Surrogate-model predictions

When F-43m GaSb(110) on Pnma PbBr2(100) is calculated with ML-predicted r2SCAN+rVV10, the work of separation is 0.31 J/m². We ran ML-predicted r2SCAN+rVV10 on RbLuSe2(10-14) covered by NiAs(10-10) (remark: this method failed a lab check: work of separation) and found that its work of separation is 0.51 J/m².